Neural-network predictions for materials that may not exist (not simulated directly)

We ran ML-DFT (r2SCAN) on Pd$_{2}$Pt$_{5}$Si$_{3}$ (palladium platinum silicide) (No. 36) and found that its stiffness matrix element C$_{44}$ is 51 GPa.
When Mn$_{3}$NiAs$_{4}$ (manganese nickel arsenide) (No. 10) is calculated with ML-DFT (r2SCAN), the stiffness matrix element C$_{44}$ is 53 GPa.
We ran ML-r2SCAN+rVV10 on Ag$_{2}$P$_{2}$S$_{6}$Zn (No. 15) and found that its stiffness matrix element C$_{44}$ is 7 GPa.
We ran ML-DFT (r2SCAN) on Sr$_{2}$TiN$_{3}$ (strontium titanium nitride) (No. 71) and found that its stiffness matrix element C$_{44}$ is 47 GPa.
We ran ML-DFT (r2SCAN) on CuLi$_{2}$O$_{8}$PbSn$_{2}$ (No. 2) and found that its stiffness matrix element C$_{44}$ is 50 GPa.
We ran ML-DFT (r2SCAN) on intermetallic LaAu$_{4}$In$_{3}$ (No. 166) and found that its stiffness matrix element C$_{44}$ is 17 GPa.
When Ba2HfSe4 (P21/m) is calculated with ML-r2SCAN+rVV10, the stiffness matrix element C$_{44}$ is 13 GPa.
When In$_{7}$Te$_{10}$ (indium telluride) (No. 155) is calculated with ML-r2SCAN+rVV10, the stiffness matrix element C$_{44}$ is 11 GPa.
We ran ML-DFT (r2SCAN) on B$_{4}$Ni$_{2}$Rh$_{2}$Sr (No. 74) and found that its stiffness matrix element C$_{44}$ is 102 GPa.
When intermetallic Nb$_{14}$VFe (No. 123) is calculated with ML-DFT (r2SCAN), the stiffness matrix element C$_{44}$ is 23 GPa.
When intermetallic Tb$_{2}$In$_{2}$NiPd (No. 74) is calculated with ML-DFT (r2SCAN), the stiffness matrix element C$_{44}$ is 37 GPa.
We ran ML-r2SCAN+rVV10 on Cl$_{4}$CuF$_{3}$H$_{6}$N$_{2}$O (No. 14) and found that its stiffness matrix element C$_{44}$ is 10 GPa.
When Cu$_{13}$Ge$_{2}$ (copper germanide) (No. 2) is calculated with ML-DFT (r2SCAN), the stiffness matrix element C$_{44}$ is 52 GPa.
We ran ML-r2SCAN+rVV10 on KPo$_{4}$Te$_{3}$ (No. 123) and found that its stiffness matrix element C$_{44}$ is 3 GPa.
We ran ML-DFT (r2SCAN) on intermetallic MgPd$_{5}$Ag$_{2}$ (No. 139) and found that its stiffness matrix element C$_{44}$ is 73 GPa.
We ran ML-DFT (r2SCAN) on YSb$_{2}$ (yttrium antimonide) (No. 141) and found that its stiffness matrix element C$_{44}$ is 27 GPa.